# Learned estimates of DFT results for known or invented materials

- tetragonal Zn2SeO (space group P-4m2), O–Se exchange defect, charge: 0: ML-r2SCAN meta-GGA swap energy ΔE_swap for two nearby atoms -0.01 eV
- tetragonal Zr3Ag4Pd3Au8 (space group I4mm): ML-r2SCAN meta-GGA estimated band gap 0.00 eV
- orthorhombic Sc3CrC4 (space group Cmmm), (201) surface plane: an ML model of the study of adsorption in HSE06+D4 (starting from r2SCAN's structures) E_ads(O) from HSE06+D4 -1.99 eV
- TiO2/SiO2-doped SnO2 glass (10 mol% TiO2 and 10 mol% SiO2): ML-r2SCAN meta-GGA (remark: a learned potential made the glass) low-frequency dielectric constant 14.2
- monolayer arsenene on HfN(100): ML-r2SCAN+rVV10 unrelaxed W_sep 1.71 J/m2
- NiAl (110) on A-type sesquioxide-structured La2O3 (0001): ML-r2SCAN+rVV10 with HSE06 band edges n-SBH 1.98 eV
- NiH6BrN2Cl (space group C2/m): ML-r2SCAN+U estimated band gap 3.26 eV
- Fe (110) on lithium niobate-structured LiTaO3 (11−20): ML-r2SCAN+rVV10 with HSE06 band edges n-SBH 1.28 eV